Predictions of a model fitted to DFT for real and hypothetical materials

formula & symmetry & case & functional & remark & result \\
\hline
amorphous 93SrO·7Y2O3 & - & - & ML-DFT-r2SCAN & a learned potential made the glass & low-frequency dielectric constant 14.2 \\
TiNiNa2O4 & Pbcm, No. 57 & - & ML-r²SCAN+U & - & CBM effective mass 2.62 m0 \\
LaScO3/CaGeO3 heterojunction, strained to LaAl0.5Ga0.5O3 (001) & - & - & an ML model of a dielectric-dependent hybrid with spin–orbit coupling & this method failed a lab check & conduction band offset E_c(CaGeO3) − E_c(LaScO3) -2.51 eV \\
AgRb2GeF6 & Fm-3m, No. 225 & - & ML-DFT-HSE06 & - & predicted bandgap 0.00 eV \\
Zn13Ni2 & P-1, No. 2 & - & ML-DFT-r2SCAN & - & predicted bandgap 0.00 eV \\
CdO(100) on LuTaO4(010) & - & - & ML-r²SCAN+rVV10 with HSE06 band edges & - & valence band offset E_v(CdO) − E_v(LuTaO4) 1.45 eV \\
Ba(SeH)2 & Pnnm & (101) surface & ML-DFT-r2SCAN & - & E_vac − E_VBM 5.40 eV \\
ordered Zn0.5Cd0.5S & Pmn2_1, No. 31 & Cd vacancy, in the growth limit that most favours this defect & ML-r²SCAN+rVV10 with HSE06 band edges & further charges may be stable & formation energy ΔE_f with the Fermi level at the center of the bandgap 1.61 eV \\
AcCa4OS6 & Pmn2_1, No. 31 & - & ML-DFT-r2SCAN & - & valence-band hole effective mass 2.55 m0 \\
Y4SiO8 & Pnma, No. 62 & - & ML-DFT-HSE06 & - & electronic part of the relative permittivity (ε_el) 3.46 \\
β-(Al0.75Ga0.25)2O3/β-(Al0.375Ga0.625)2O3 heterojunction, strained to β-Lu2O3 (010) & - & - & an ML model of a dielectric-dependent hybrid with spin–orbit coupling & this method failed a lab check & conduction band offset E_c(β-Al0.75Ga1.25O3) − E_c(β-Al1.5Ga0.5O3) -0.63 eV \\
GaAs0.875P0.125/AlP on GaAs(001) & - & - & ML-HSE06 with spin–orbit coupling & this method failed a lab check & valence band offset E_v(GaAs0.875P0.125) − E_v(AlP) 0.89 eV \\
PbZr0.5Ti0.5O3/SrHf0.75Ti0.25O3 heterojunction, strained to Ba0.5Pb0.5ZrO3 (001) & - & - & an ML model of a dielectric-dependent hybrid with spin–orbit coupling & this method failed a lab check & conduction band offset E_c(SrHf0.75Ti0.25O3) − E_c(PbZr0.5Ti0.5O3) 0.51 eV \\
R-3m B6P(0001) on Fm-3m Mg2Sn(111) & - & - & ML-r²SCAN+rVV10 with HSE06 band edges & - & valence band offset E_v(B6P) − E_v(Mg2Sn) -1.86 eV \\
PtGe/ZnSe(001) interface & - & - & ML-DFT-r2SCAN & - & interfacial energy γ 1.06 J m-2 \\
YCu4Si2 & Pnnm & Cu and Si on each other's sites, charge: 0 & ML-DFT-r2SCAN & - & swap energy ΔE_swap for two nearby atoms 1.00 eV \\
MnPdBa & P4_2/mcm, No. 132 & - & ML-DFT-r2SCAN & - & bulk modulus K 37.3 GPa \\
CaSi/ZnSe(110) interface & - & - & ML-DFT-r2SCAN & - & interfacial energy γ -1.61 J m-2 \\
Fm-3m PbS(110) on P42/nmc ZrO2(001) & - & - & ML-r²SCAN+rVV10 & this method failed a lab check & work of separation W_sep 0.56 J m-2 \\
Sr2EuV2O8 & R-3m & - & ML-DFT-r2SCAN & - & CBM effective mass 1.86 m0 \\
BiRhS & P213 & Cl on S's site, in the growth that favours it most & ML-r²SCAN with HSE06 band edges & further charges may be stable & formation energy ΔE_f with the Fermi level at the center of the bandgap 0.68 eV \\
Si0.09375Ge0.90625/Si0.71875Ge0.25Sn0.03125 on GaAs(001) & - & - & ML-HSE06 with spin–orbit coupling & this method failed a lab check & conduction band offset E_c(Si0.71875Ge0.25Sn0.03125) − E_c(Si0.09375Ge0.90625) -0.46 eV \\
Ir2Ca5 & C2/c, No. 15 & - & ML-DFT-r2SCAN & - & rigidity modulus 19.3 GPa \\
Cd3CaK2As2O10 & Cmc2_1, No. 36 & - & ML-DFT-r2SCAN & - & E_f -1.78 eV per atom \\